compound; functional; Wad (unrelaxed) [J m-2]
monolayer GaSe on NiTe2; ML-r2SCAN+rVV10; 0.26
monolayer α-In2Se3 (octahedral In down) on NiSi2(111); ML-r2SCAN+rVV10; 0.80
NbN (100)/arsenene monolayer; ML-r2SCAN+rVV10; 1.36
monolayer MoSSe (S side down) on NbSe2; ML-r2SCAN+rVV10; 0.31
TaN (110)/SnO monolayer; ML-r2SCAN+rVV10; 1.92
ZrTe2/GaSe monolayer; ML-r2SCAN+rVV10; 0.24
Zn (10-10)/GaS monolayer; ML-r2SCAN+rVV10; 0.31
As (0001)/α-In2Se3 monolayer (tetrahedral In down); ML-r2SCAN+rVV10; 0.23
Zr (0001)/SnO monolayer; ML-r2SCAN+rVV10; 1.55
Co (10-10)/HfS2 monolayer; ML-r2SCAN+rVV10; 1.44
RuO2 (110)/MoS2 monolayer; ML-r2SCAN+rVV10; 0.41
monolayer PtS2 on As(0001); ML-r2SCAN+rVV10; 0.28
Pd (100)/SnSe2 monolayer; ML-r2SCAN+rVV10; 2.59
Y (0001)/GaS monolayer; ML-r2SCAN+rVV10; 5.50
TiS2/MoS2 monolayer; ML-r2SCAN+rVV10; 0.28
Cu (110)/TiS3 monolayer; ML-r2SCAN+rVV10; 1.51